Q: What does ML-GGA-PBEsol give for the (1 1 0) face of CaCo₉Si₄ (calcium cobalt silicide) [I4/mcm]?
A: The surface energy σ is 2.4 J m-2.